Estimates for ideal, clean interfaces

hexagonal Hf(10-11)/orthorhombic InPO₄(112) junction
functional: ML-predicted r²SCAN+rVV10
remark: this method failed a lab check: work of separation
ideal work of separation (W_sep): 3 J/m2

tetragonal RuO₂(100)/orthorhombic NbB(111) junction
functional: ML-predicted r²SCAN+rVV10
ideal work of separation (W_sep): 4.2 J/m2

orthorhombic SiSe₂(010)/cubic SrZrO₃(100) junction
functional: ML-predicted r²SCAN+rVV10
ideal work of separation (W_sep): 0.4 J/m2

cubic Cu(111)/cubic RuSe₂(100) junction
functional: ML-predicted r²SCAN+rVV10
remark: this method failed a lab check: work of separation
ideal work of separation (W_sep): 1.8 J/m2

cubic ZrIr₃(110)/cubic MgAl₂O₄(100) junction
functional: ML-predicted r²SCAN+rVV10
remark: this method failed a lab check: work of separation
ideal work of separation (W_sep): 2.6 J/m2

cubic TiRe(110)/cubic Al(111) junction
functional: ML-predicted r²SCAN+rVV10
ideal work of separation (W_sep): 4.4 J/m2

hexagonal MnAs(10-10)/orthorhombic LaGaO₃(001) junction
functional: ML-predicted r²SCAN+rVV10
remark: this method failed a lab check: work of separation
ideal work of separation (W_sep): 1.1 J/m2

hexagonal Zr(10-10)/orthorhombic BiNbO₄(110) junction
functional: ML-predicted r²SCAN+rVV10
remark: this method failed a lab check: work of separation
ideal work of separation (W_sep): 4.3 J/m2

Pm-3m LaAlO3(110) on P-43m Cu3VS4(110)
functional: ML-predicted r²SCAN+rVV10
ideal work of separation (W_sep): 1 J/m2

Fd-3m LiGa(111) on Im-3m V(110)
functional: ML-predicted r²SCAN+rVV10
ideal work of separation (W_sep): 2.6 J/m2

orthorhombic Ti₆Ge₅(010)/cubic Au(111) junction
functional: ML-predicted r²SCAN+rVV10
ideal work of separation (W_sep): 2.8 J/m2

R-3c InF3(10-14) on P21/c ZnAs2(100)
functional: ML-predicted r²SCAN+rVV10
ideal work of separation (W_sep): 0.9 J/m2

P63mc CdBr2(0001) [4H polytype] on I41/amd YVO4(110)
functional: ML-predicted r²SCAN+rVV10
ideal work of separation (W_sep): 0.2 J/m2

cubic LuIr₂(100)/orthorhombic ZrSi(010) junction
functional: ML-predicted r²SCAN+rVV10
ideal work of separation (W_sep): 4.4 J/m2

tetragonal RuO₂(110)/monoclinic In₂Si₂O₇(010) junction
functional: ML-predicted r²SCAN+rVV10
remark: this method failed a lab check: work of separation
ideal work of separation (W_sep): 0.9 J/m2

monoclinic BaBiO₃(10-1)/tetragonal MgH₂(100) junction
functional: ML-predicted r²SCAN+rVV10
ideal work of separation (W_sep): 1.2 J/m2

P213 PtAl(110) on R-3m TlErS2(0001)
functional: ML-predicted r²SCAN+rVV10
remark: this method failed a lab check: work of separation
ideal work of separation (W_sep): 0.8 J/m2

LiF(110) with a Tl(0001) overlayer
functional: ML-predicted r²SCAN+rVV10
remark: this method failed a lab check: a work of adhesion's change between two substrates
separation work: 0.3 J/m2

P6/mmm SrPd5(10-10) on R-3m Bi(0001)
functional: ML-predicted r²SCAN+rVV10
ideal work of separation (W_sep): 2.1 J/m2

orthorhombic K₂PtS₂(011)/orthorhombic BaGeO₃(001) junction
functional: ML-predicted r²SCAN+rVV10
ideal work of separation (W_sep): 0.7 J/m2

cubic HfIr₃(100)/tetragonal TaRu(111) junction
functional: ML-predicted r²SCAN+rVV10
ideal work of separation (W_sep): 5.9 J/m2

ZnF₂(110) with a Na(110) overlayer
functional: ML-predicted r²SCAN+rVV10
remark: this method failed a lab check: a work of adhesion's change between two substrates
separation work: 1.5 J/m2

orthorhombic Pt₂Ge₃(201)/tetragonal Ta₂Se(001) junction
functional: ML-predicted r²SCAN+rVV10
ideal work of separation (W_sep): 0.7 J/m2

cubic K₂PtCl₆(111)/tetragonal LuPO₄(100) junction
functional: ML-predicted r²SCAN+rVV10
ideal work of separation (W_sep): 0.6 J/m2

Be(0001) on Ca-ended CaSnO3(010) (orthorhombic perovskite structure)
functional: ML-predicted r²SCAN+rVV10
remark: this method failed a lab check: a work of adhesion's change between two substrates
separation work: 1.5 J/m2

TaN(10-10) [P-62m]/orthorhombic MgSiN₂(010) junction
functional: ML-predicted r²SCAN+rVV10
remark: this method failed a lab check: work of separation
ideal work of separation (W_sep): 2.9 J/m2

cubic Pt(100)/tetragonal AgLaOS(001) junction
functional: ML-predicted r²SCAN+rVV10
remark: this method failed a lab check: work of separation
ideal work of separation (W_sep): 2.3 J/m2

tetragonal Ga₂AsP(001) [zincblende (100)]/cubic CaS(100) junction
functional: ML-predicted r²SCAN+rVV10
ideal work of separation (W_sep): 0.8 J/m2

tetragonal TiAl(110)/cubic LaTe(100) junction
functional: ML-predicted r²SCAN+rVV10
ideal work of separation (W_sep): 1.3 J/m2

orthorhombic ZrGe(010)/monoclinic Cu₆Sn₅(001) junction
functional: ML-predicted r²SCAN+rVV10
ideal work of separation (W_sep): 2.3 J/m2

cubic LaMg(100)/cubic FeNi₃(100) junction
functional: ML-predicted r²SCAN+rVV10
ideal work of separation (W_sep): 3.4 J/m2

orthorhombic Ni₂Ge(100)/monoclinic GdNbO₄(010) junction
functional: ML-predicted r²SCAN+rVV10
remark: this method failed a lab check: work of separation
ideal work of separation (W_sep): 1 J/m2